Mg3Cr2NiRuPt11 (P2_1/m, No. 11)
functional: ML-r2SCAN
plasma frequency: 2.61 eV

AuBr bilayer
functional: ML-r2SCAN+rVV10
remark: this method failed a lab check
work of separation: 0.255 J/m²